# Properties predicted by machine learning for real and hypothetical materials

ML-r²SCAN+U run on La₂TiCdIr₃Pb₂O₁₂ (Pm) finished: transport spin polarisation = -38 %